Predictions of a model fitted to DFT for materials that may not exist:

crystal & space group & system & functional & remark & result \\
\hline
hexagonal Mg$_3$Mn$_3$Ge$_2$Si & P$\bar{6}$2m, #189 & - & ML-DFT (r2SCAN) & - & predicted VBM–CBM gap 0.00 eV \\
orthorhombic BiSc$_3$Te$_6$ & Fdd2, #43 & neutral Te vacancy ($\mathrm{V_{Te}}$), tellurium chemical potential at its upper limit & ML-DFT (r2SCAN) & - & E$_f$ 1.98 eV \\
Pm-3m ScPd3(111) on P4/nmm Ba2OTe(001), fit 2 & - & - & ML-r2SCAN+rVV10 & this method failed a lab check & W$_{sep}$ 0.98 J/m2 \\
ScFeGa5 & P4/mmm & - & ML-r2SCAN, quasi-harmonic to first order & - & average linear CTE at 300 K (r2SCAN) 14.4 10⁻⁶/K \\
monoclinic Ag$_4$SnPdO$_6$ & Cm, #8 & - & ML-DFT (r2SCAN) & without LO-TO splitting & maximum zone-center phonon frequency (no LO-TO splitting) 603 cm-1 \\
Pd(110)/monolayer arsenene & - & - & ML-r2SCAN+rVV10 & - & unrelaxed separation energy per unit area 2.64 J/m2 \\
cubic Ca$_3$CTe & Pm$\bar{3}$m, #221 & - & ML-r2SCAN+rVV10 & - & predicted VBM–CBM gap 0.21 eV \\
K2TaAsO6 & R3 & - & ML-DFT (r2SCAN) & - & mean κ$_{lat}$ at 300 K with no phonon–isotope scattering (r2SCAN phonon BTE) 3.7 W/(m·K) \\
NiAl(110) on CaCO3(10−14) (calcite structure) & - & - & ML-r2SCAN+rVV10 with HSE06 band edges & - & electron injection barrier 3.44 eV \\
monoclinic Mn$_2$TaSe$_6$ & C2/m, #12 & - & ML-r2SCAN+rVV10 & - & shear modulus 18.1 GPa \\
Pbcn MgNb2O6(100) on P-43m Cu3NbS4(110) & - & - & ML-r2SCAN+rVV10 & this method failed a lab check & W$_{sep}$ 1.13 J/m2 \\
trigonal Na$_2$MgCdP$_2$ & P3m1, #156 & - & ML-G0W0 with spin-orbit coupling & - & predicted VBM–CBM gap 1.57 eV \\
aluminum antimonide & - & substitutional Se impurity at the Sb site ($\mathrm{Se_{Sb}}$) & ML-DD-RSH-CAM & further charges may be stable & charge-state transition level (+1/0) referenced to the VBM 1.69 eV \\
Si$_{0.78125}$Ge$_{0.1875}$Sn$_{0.03125}$/Si$_{0.125}$Ge$_{0.875}$, pseudomorphic on Si$_{0.21875}$Ge$_{0.78125}$(001) & - & - & ML-HSE06 with spin–orbit coupling & this method failed a lab check & band offset CBM(Si$_{0.125}$Ge$_{0.875}$) − CBM(Si$_{0.78125}$Ge$_{0.1875}$Sn$_{0.03125}$) 0.54 eV \\
Zn2TiO4 & P4322 & O migration by the vacancy mechanism, charge: -2, path: the easiest & ML-HSE06 on a learned potential's paths & - & E$_m$ 0.83 eV \\
Na2PtCl6 & R-3 & (0001) surface & ML-r2SCAN+D4 & - & ionization energy 7.89 eV \\